# Neural-network predictions for known or invented materials (not calculations)

We ran ML-r2SCAN+rVV10 on C26H38Cl2N2O4Ru2 (space group P-1) and found that its mean electron effective mass is 15.0 electron masses.
We ran ML-r2SCAN on BaPr2CuO5 (space group P4/mbm) and found that its mean electron effective mass is 10.8 electron masses.
When Ga3As2PO12 (space group P-62c, #190) is calculated with ML-r2SCAN+U, the mean electron effective mass is 0.43 electron masses.
When IrErF7 (space group P21/c, #14) is calculated with ML-r2SCAN, the mean electron effective mass is 28 electron masses.
When PdCdTe2Cl2 (space group P-3m1, #164) is calculated with ML-r2SCAN+rVV10, without spin-orbit coupling, the mean electron effective mass is 0.41 electron masses.
We ran ML-r2SCAN on Mo16Re3S6ClO8F2 (space group C2/c, #15) and found that its mean electron effective mass is 4.2 electron masses.
When Li5GeN3 (space group P21/c, #14) is calculated with ML-r2SCAN, the mean electron effective mass is 0.44 electron masses.
When Sr5As2OTe (space group Cmc21, #36) is calculated with ML-r2SCAN+rVV10, the mean electron effective mass is 0.28 electron masses.
We ran ML-r2SCAN+rVV10 on C6H3Cl3O9 (space group P21, #4) and found that its mean electron effective mass is 6.1 electron masses.
When Pb3GeBr8 (space group R-3m, #166) is calculated with ML-r2SCAN+rVV10, the mean electron effective mass is 0.45 electron masses.
When RhNiNa4O6 (space group C2, #5) is calculated with ML-r2SCAN+U, the mean electron effective mass is 7.8 electron masses.
We ran ML-r2SCAN+rVV10 on BaBe2BO3F3 (space group P6322, #182) and found that its mean electron effective mass is 0.56 electron masses.
We ran ML-r2SCAN on zinc dichromate (space group P21/c, #14) and found that its mean electron effective mass is 7.7 electron masses.
We ran ML-r2SCAN+U+rVV10 on FeGeF7 (space group Pmma, #51) and found that its mean electron effective mass is 18.6 electron masses.
When ordered Si0.5Ge0.5P2O7 (space group R3c, #161) is calculated with ML-r2SCAN, the mean electron effective mass is 0.58 electron masses.
When NiLa2BaO5 (space group I4/mcm, #140) is calculated with ML-r2SCAN, the mean electron effective mass is 2.76 electron masses.